Estimated by a model fitted to DFT

ML-predicted r2SCAN+rVV10 gives lanthanum(111) on an aluminum fluoride (11−20) (rhombohedral trifluoride structure) substrate (remark: this method failed a lab check: a work of adhesion's change between two substrates) a work of separation W_sep of 0.77 J m⁻². ML-predicted r2SCAN+rVV10 gives calcium(001) on a vanadium pentoxide (001) (shcherbinaite structure) substrate (remark: this method failed a lab check: a work of adhesion's change between two substrates) a work of separation W_sep of 3.42 J m⁻². ML-predicted r2SCAN+rVV10 predicts that P6/mmm ThNi2(10-11) on R-3m TlErS2(0001) (remark: this method failed a lab check: work of separation) has a work of separation W_sep of 1.21 J m⁻². ML-predicted r2SCAN+rVV10 gives a film of trigonal germanium dioxide (10-11) on orthorhombic aluminum titanate (010) a work of separation W_sep of 1.39 J m⁻². ML-predicted r2SCAN+rVV10 predicts that a film of orthorhombic indium monosulfide (100) on tetragonal barium tungstate (001) has a work of separation W_sep of 0.28 J m⁻². ML-predicted r2SCAN+rVV10 predicts that Pm-3n V3Ge(100) on Pnma Co2Si(001) has a work of separation W_sep of 4.43 J m⁻². ML-predicted r2SCAN+rVV10 gives a film of fcc copper(111) on tetragonal lanthanum oxychloride (001) (remark: this method failed a lab check: work of separation) a work of separation W_sep of 0.44 J m⁻². ML-predicted r2SCAN+rVV10 gives Pm-3m Cu3Au(111) on Fd-3m Ti2C(111) a work of separation W_sep of 4.12 J m⁻². ML-predicted r2SCAN+rVV10 gives a film of cubic V3Sn(100) on hafnium oxide (001) (Pbca) (remark: this method failed a lab check: work of separation) a work of separation W_sep of 2.7 J m⁻². ML-predicted r2SCAN+rVV10 predicts that a film of L12 HfIr3(110) on orthorhombic La3TaO7(001) (remark: this method failed a lab check: work of separation) has a work of separation W_sep of 2.62 J m⁻². ML-predicted r2SCAN+rVV10 gives a film of monoclinic Ni3Sn4(100) on hexagonal silicon nitride (10-10) (remark: this method failed a lab check: work of separation) a work of separation W_sep of 2.25 J m⁻². ML-predicted r2SCAN+rVV10 predicts that a film of bcc tungsten(110) on hexagonal ZrNi3(10-11) has a work of separation W_sep of 5.18 J m⁻². ML-predicted r2SCAN+rVV10 gives a film of fcc copper(111) on cubic Nb3Pt(110) a work of separation W_sep of 3.63 J m⁻². ML-predicted r2SCAN+rVV10 gives Cmc21 MoP2(010) on I4/m Zr5Te4(110) a work of separation W_sep of 1.19 J m⁻². ML-predicted r2SCAN+rVV10 predicts that a film of hexagonal cobalt(0001) on tetragonal CoGa3(001) has a work of separation W_sep of 3.19 J m⁻². ML-predicted r2SCAN+rVV10 predicts that a film of hexagonal lanthanum(0001) on bcc tantalum(110) has a work of separation W_sep of 2.85 J m⁻². ML-predicted r2SCAN+rVV10 predicts that a film of hexagonal Ti2AlC(0001) on tetragonal hafnium oxide (101) (remark: this method failed a lab check: work of separation) has a work of separation W_sep of 2.5 J m⁻². ML-predicted r2SCAN+rVV10 gives a film of cubic tantalum nitride (100) on α-Pa(101) a work of separation W_sep of 3.63 J m⁻². ML-predicted r2SCAN+rVV10 gives a film of Chevrel-phase Mo3Te4(10-11) on tetragonal platinum(II) sulfide (001) (remark: this method failed a lab check: work of separation) a work of separation W_sep of 0.69 J m⁻². ML-predicted r2SCAN+rVV10 predicts that CuPd(110) on a tin dioxide (100) (rutile structure) substrate (remark: this method failed a lab check: a work of adhesion's change between two substrates) has a work of separation W_sep of 1.29 J m⁻². ML-predicted r2SCAN+rVV10 predicts that a film of tetragonal CoGa3(001) on PbFCl-type neodymium oxychloride (001) (remark: this method failed a lab check: work of separation) has a work of separation W_sep of 0.45 J m⁻². ML-predicted r2SCAN+rVV10 predicts that a film of α-V3S(110) on trigonal CaMg2Bi2(10-11) (remark: this method failed a lab check: work of separation) has a work of separation W_sep of 1.25 J m⁻². ML-predicted r2SCAN+rVV10 predicts that a film of tetragonal iron platinum (001) on tetragonal Zr9S2(001) has a work of separation W_sep of 4.53 J m⁻². ML-predicted r2SCAN+rVV10 predicts that a film of MoSi2-type TaNi2(112) on A15 Nb3Au(100) has a work of separation W_sep of 4.69 J m⁻². ML-predicted r2SCAN+rVV10 gives a film of cubic iron monosilicide (100) on tetragonal CdZnTe2(100) [zincblende (110)] a work of separation W_sep of 1.23 J m⁻². ML-predicted r2SCAN+rVV10 gives a film of L12 HfIr3(100) on rhombohedral copper gallium oxide (01-12) (remark: this method failed a lab check: work of separation) a work of separation W_sep of 2.32 J m⁻². ML-predicted r2SCAN+rVV10 predicts that Fm-3m Pd(100) on Pmmn Cu3Sn(001) has a work of separation W_sep of 3.5 J m⁻². ML-predicted r2SCAN+rVV10 predicts that a film of cubic holmium monotelluride (100) on tetragonal dititanium nitride (110) has a work of separation W_sep of 2.15 J m⁻². ML-predicted r2SCAN+rVV10 predicts that P-31c Ti3O(0001) on P4/mbm Nb3B2(110) has a work of separation W_sep of 5.84 J m⁻². ML-predicted r2SCAN+rVV10 gives a film of rock-salt terbium monotelluride (100) on orthorhombic barium titanate (010) (remark: this method failed a lab check: work of separation) a work of separation W_sep of 0.95 J m⁻². ML-predicted r2SCAN+rVV10 gives CuZn(110) on a Ca-terminated calcium stannate (010) (orthorhombic perovskite structure) substrate (remark: this method failed a lab check: a work of adhesion's change between two substrates) a work of separation W_sep of 0.96 J m⁻². ML-predicted r2SCAN+rVV10 predicts that a film of tetragonal hafnium oxide (001) on monoclinic HZO(001) [ferroelectric hafnia (100)] has a work of separation W_sep of 3.55 J m⁻².